Machine-learning estimates, not calculations

At the ML-r2SCAN+rVV10 level, a film of CsCl-type NdCd (110) on trigonal GeO$_2$ (10$\bar{1}$0) (remark: this method failed a lab check: work of separation) shows a work of separation of 3.24 J m⁻².
At the ML-r2SCAN+rVV10 level, Ce (001) in contact with baddeleyite-structured ZrO$_2$ (001) (remark: this method failed a lab check: a work of adhesion's change between two substrates) shows a work of separation of 2.09 J m⁻².
According to ML-r2SCAN+rVV10, a film of cubic VN (100) on tetragonal Co$_2$B (101) has a work of separation of 2.69 J m⁻².
At the ML-r2SCAN+rVV10 level, a film of cubic LuS (100) on orthorhombic SrNbO$_3$ (010) shows a work of separation of 1.64 J m⁻².
At the ML-r2SCAN+rVV10 level, a film of C15 YNi$_2$ (100) on cubic YMg (100) shows a work of separation of 2.61 J m⁻².
According to ML-r2SCAN+rVV10, a film of CrB-type TaB (001) on rhombohedral MgTiO$_3$ (0001) (remark: this method failed a lab check: work of separation) has a work of separation of 1.86 J m⁻².
According to ML-r2SCAN+rVV10, Ce (111) in contact with Li-terminated LiAlO$_2$ (101) (remark: this method failed a lab check: a work of adhesion's change between two substrates) has a work of separation of 1.14 J m⁻².
According to ML-r2SCAN+rVV10, a film of monoclinic Bi$_2$In$_4$S$_9$ (100) on rhombohedral NaErS$_2$ (10$\bar{1}$4) has a work of separation of 0.5 J m⁻².
According to ML-r2SCAN+rVV10, Fm-3m Co2MnSi(110) on I-42d MgSiAs2(110) (remark: this method failed a lab check: work of separation) has a work of separation of 1.95 J m⁻².
According to ML-r2SCAN+rVV10, a film of hexagonal Mg (10$\bar{1}$1) on cubic InAs (110) (remark: this method failed a lab check: work of separation) has a work of separation of 1.13 J m⁻².
According to ML-r2SCAN+rVV10, a film of orthorhombic ScAlO$_3$ (100) on cubic AlAs (110) has a work of separation of 0.9 J m⁻².
At the ML-r2SCAN+rVV10 level, P-421m AgYTe2(001) on R-3m NaInS2(10-11) shows a work of separation of 0.44 J m⁻².
According to ML-r2SCAN+rVV10, a film of rhombohedral LiPb (11$\bar{2}$0) on tetragonal SrGa$_4$ (101) has a work of separation of 1.15 J m⁻².
At the ML-r2SCAN+rVV10 level, a film of β-Mo$_2$N (100) on tetragonal WSi$_2$ (001) shows a work of separation of 3.38 J m⁻².
According to ML-r2SCAN+rVV10, a film of L12 NbIr$_3$ (100) on rosiaite-type PbSb$_2$O$_6$ (10$\bar{1}$2) (remark: this method failed a lab check: work of separation) has a work of separation of 3.24 J m⁻².
At the ML-r2SCAN+rVV10 level, a film of cubic PdCu$_3$ (110) on rhombohedral RbYS$_2$ (10$\bar{1}$4) (remark: this method failed a lab check: work of separation) shows a work of separation of 1.08 J m⁻².
At the ML-r2SCAN+rVV10 level, P63/mcm Sc5Ge3(0001) on Fm-3m Rh(100) shows a work of separation of 4.24 J m⁻².
According to ML-r2SCAN+rVV10, Ag (001) in contact with PtSi (111) (remark: this method has passed no lab check, and failed one on pairs that react) has a work of separation of 2.1 J m⁻².
According to ML-r2SCAN+rVV10, Fm-3m Ag(110) on Fdd2 Au2O3(110) (remark: this method failed a lab check: work of separation) has a work of separation of 2.89 J m⁻².
According to ML-r2SCAN+rVV10, Nb (110) in contact with MoC (10$\bar{1}$0) (remark: this method has passed no lab check, and failed one on pairs that react) has a work of separation of 5.99 J m⁻².
According to ML-r2SCAN+rVV10, a film of rhombohedral LiPb (10$\bar{1}$1) on orthorhombic LiB$_3$O$_5$ (100) (remark: this method failed a lab check: work of separation) has a work of separation of 0.77 J m⁻².
At the ML-r2SCAN+rVV10 level, a film of orthorhombic Pd$_2$B (110) on cubic GaN (110) (remark: this method failed a lab check: work of separation) shows a work of separation of 1.67 J m⁻².
At the ML-r2SCAN+rVV10 level, a film of hexagonal Ta$_4$AlC$_3$ (0001) on PbFCl-type LaSF (001) (remark: this method failed a lab check: work of separation) shows a work of separation of 1.98 J m⁻².
According to ML-r2SCAN+rVV10, a film of tetragonal Zr$_9$S$_2$ (001) on tetragonal Sr$_4$As$_2$O (001) (remark: this method failed a lab check: work of separation) has a work of separation of 1.65 J m⁻².